According to ML-r2SCAN + spin-orbit coupling, FrK3RbTlCl6 [P3m1] has a spin-splitting coefficient α for conduction electrons of 0.2133 eV Å.
At the ML-r2SCAN+U level, KSrB3O6 [P-1] shows an average phonon frequency of 551 1/cm.
According to ML-r2SCAN, Zn2In10Ga16Ag24Sb3 [R3m] has an E_coh of 2.72 eV per atom.
According to ML-r2SCAN, Y6AlS5 [C2/m] has an interband imaginary permittivity ε″ at 1.5 eV of 9.5.
According to ML-r2SCAN, Y6HgSe2S3 [C2/m] has an interband imaginary permittivity ε″ at 1 eV of 25.9.
At the ML-r2SCAN with HSE06 band edges level, H_i in Be2SnSiAs4 [I-4] (under the most favorable growth conditions for the defect) (remark: further charges may be stable) shows a formation energy in the -1 charge state with the Fermi level at the valence band maximum of 2.82 eV.
According to ML-r2SCAN, Zr7TiNi8Ge32 [Cmcm] has an interband imaginary permittivity ε″ at 1 eV of 42.6.
According to ML-r2SCAN, Ga9Ge9Te4 [P21/m] has an E_coh of 3.30 eV per atom.
According to ML-r2SCAN, La2FeAuZn4 [Amm2] has an interband imaginary permittivity ε″ at 1.5 eV of 26.7.
According to ML-HSE06, MgBe6C2As2 [P-4m2] has a predicted lowest direct bandgap of 1.48 eV.
At the ML-r2SCAN level, BiCoNiGa [F-43m] shows a density of 10.4 g/cm^3.
At the ML-r2SCAN level, CaTi(TeO4)3 [R3c] shows an IR intensity summed over all modes of 18056 km/mol.